Hf<sub>2</sub>FeAs<sub>2</sub>(0001) surface in P6<sub>3</sub>/mmc; ML-r2SCAN; E<sub>surf</sub> 1.60 J/m²
Sn<sub>2</sub>PdO<sub>6</sub>(31-1) surface in P2<sub>1</sub>/c; ML-r2SCAN; ionization potential 7.23 eV
monolayer MoTe2 on Rh(111); ML-r2SCAN+rVV10 with HSE06 band edges (remark: this method failed a lab check); Schottky barrier height for electrons 0.81 eV
Mn in Ni at 650 K; ML-r2SCAN; ΔG<sub>seg</sub> (bulk → GB) -0.21 eV
LiTe<sub>5</sub> in Cmcm, interchange of one Te atom and one Li atom, charge: 0; ML-r2SCAN+rVV10; E<sub>f</sub> (close antisite pair) 0.84 eV
Ta<sub>5</sub>Mo<sub>2</sub>C<sub>5</sub> in I4/mmm; ML-r2SCAN; ħω_p (r²SCAN) 4.83 eV
non-crystalline Al<sub>0.84</sub>Ti<sub>0.1</sub>La<sub>0.06</sub>O<sub>1.55</sub>; ML-r2SCAN+rVV10 (remark: a learned potential made the glass); ΔE<sub>f</sub> -3.28 eV per atom
non-crystalline Ga<sub>9</sub>S<sub>9</sub>Se<sub>73</sub>Si<sub>9</sub>; ML-r2SCAN+D3 (remark: a learned potential made the glass); predicted band gap E<sub>g</sub> excluding band-tail states 1.52 eV